# A fitted model's guesses for possibly hypothetical materials

* Sn$_2$Sb$_4$TeS$_2$ [I4/mcm, No. 140]: ML-r2SCAN+D4 rigidity modulus 18.3 GPa
* β-Al$_{1.5}$In$_{0.25}$Ga$_{0.25}$O$_3$/β-Y$_{1.25}$In$_{0.25}$Ga$_{0.5}$O$_3$ heterojunction (substrate: β-Al$_{0.5}$In$_{0.5}$GaO$_3$(010)): an ML model of a dielectric-dependent hybrid + spin-orbit coupling (remark: this method failed a lab check) VBO (first layer − the second layer) -0.20 eV
* AgRhSiS$_4$(101) surface [Imma, No. 74]: ML-DFT (r2SCAN) surface energy per unit area 0.70 J m-2
* Ti$_2$FeRhSb$_2$ [P1, No. 1]: ML-DFT (r2SCAN) Drude plasma energy ħΩ_p 1.30 eV